Compound & Space group & Case & Theory & Remark & Result \\
\hline
Cd(ZnF2)3(AsF6)2 & C2/m & - & ML-r2SCAN+rVV10 & - & m$_{e}$* 0.61 m₀ \\
hexagonal CsNi & P6$_{3}$/mmc, no. 194 & - & ML-r2SCAN meta-GGA & - & K$_{0}$ 15.4 GPa \\
orthorhombic Co$_{2}$RhZn$_{2}$ & Cmcm, no. 63 & - & ML-r2SCAN+rVV10 & - & predicted energy gap 0.00 eV \\
Sb11AsF36 & C2 & (001) surface & ML-r2SCAN meta-GGA & - & γ$_{surf}$ 0.15 J/m2 \\
orthorhombic Sr$_{2}$Ge (100)/tetragonal CuGaS$_{2}$ (101) heterointerface, fit 2 & - & - & ML-r2SCAN+rVV10 with HSE06 band edges & - & valence-band edge of Sr$_{2}$Ge above that of CuGaS$_{2}$ 1.24 eV \\
orthorhombic IrZn$_{2}$Sb & Cmc2$_{1}$, no. 36 & - & ML-r2SCAN+rVV10 & - & K$_{0}$ 125 GPa \\
TlCo2AuO6 & Cmcm & - & ML-r2SCAN meta-GGA & - & rigidity modulus 40.6 GPa \\
orthorhombic Li$_{8}$As$_{2}$Te & Immm, no. 71 & Te antisite on the As site, growth conditions most conducive to defect formation & ML-r2SCAN with HSE06 band edges & further charges may be stable & formation energy with the Fermi level at midgap 0.10 eV \\
melt-quenched amorphous 41.8Al$_{2}$O$_{3}$–29.8HfO$_{2}$–28.4SiO$_{2}$ (mol%) & - & - & ML-r2SCAN+rVV10 & a learned potential made the glass & Young's modulus (Y) 132 GPa \\
Te dissolved in Co (hcp) at 850 K & - & - & ML-r2SCAN meta-GGA & - & grain-boundary segregation free energy ΔG$_{seg}$ -0.75 eV \\
rhombohedral InAlSb$_{2}$ & R3m, no. 160 & In-site Mg, growth conditions most conducive to defect formation & ML-r2SCAN+rVV10 with HSE06 band edges & further charges may be stable & formation energy with the Fermi level at midgap 0.12 eV \\
Rh (001) deposited on Ti-terminated Mn5Si3-type Ti$_{5}$Si$_{3}$ (10$\bar{1}$1) & - & - & ML-r2SCAN+rVV10 & this method failed a lab check & interfacial work of separation 5.51 J/m2 \\